(001)-oriented YHf8TiN12 surface (space group Cm, no. 8) by ML-RPBE → RPBE adsorption energy of H -0.60 eV
huntite (CaMg3(CO3)4), Li_Mg, in the growth that favours it most by ML-r2SCAN with HSE06 band edges (remark: further charges may be stable) → ΔH_f (E_F = E_VBM + E_g/2) -0.62 eV
Mo4IrGe3 (space group I4/mcm), (211) surface by ML-r²SCAN → surface energy σ 1.77 J/m²
ZrTiCr7GeB2 (space group Pmma, no. 51) by ML-r²SCAN → room-temperature resistivity 75 μΩ cm
CaPdF6 (space group P-1, no. 2), at 300 K by ML-r2SCAN+U → lattice thermal conductivity κ_pure of isotopically pure material 1.55 W/m·K
(110)-oriented Pd3Ge surface (space group I4/mcm, no. 140) by ML-r²SCAN → electron work function 4.57 eV
AlSn2PSe5S3 (space group P-1, no. 2) by ML-HSE → ion-clamped dielectric constant 6.03
Ga0.3125In0.6875As/Al0.1875Ga0.8125As0.5625Sb0.4375 heterostructure, strained to Si0.03125Ge0.96875 (110) by ML-HSE06 + SOC (remark: this method failed a lab check) → valence band offset ΔE_v (positive if lower in Al0.1875Ga0.8125As0.5625Sb0.4375) -0.21 eV
monolayer WSSe (Se side down) on Zn(0001) by ML-r2SCAN+rVV10 → work of adhesion W_adh for rigid separation 0.43 J/m²
GaSb/In0.125Al0.1875Ga0.6875N0.125Sb0.875 on GaSb(110) by ML-HSE06 + SOC (remark: this method failed a lab check) → conduction band offset ΔE_c (positive if lower in GaSb) -0.04 eV
Ni4RhPd4 (space group I4/mmm) by ML-r²SCAN → predicted bandgap energy 0.00 eV
Mg3Gd2Si3O12 (space group Ia-3d, no. 230), Ti_Gd by ML-DD-RSH-CAM (remark: further charges may be stable) → (+1/0) thermodynamic transition level above the valence band edge 4.69 eV